# Estimates from a network trained on simulations for known or invented materials

[ML-r2SCAN+rVV10] amorphous In9Se18Si73 (remark: a learned potential made the glass): Young modulus = 72 GPa
[ML-r²SCAN] amorphous 32.3In2O3–46.2SnO2–21.5Ga2O3 (mol%) (remark: a learned potential made the glass): static relative permittivity = 14.7
[ML-r2SCAN+rVV10] Rh(001) bonded to B-terminated VB2(0001) (remark: this method failed a lab check): interfacial cleavage energy = 5.20 J/m2
[ML-r2SCAN+rVV10] In2AlP3 [I-4m2], (101) surface, from the bulk band edges: E_vac − E_VBM = 5.33 eV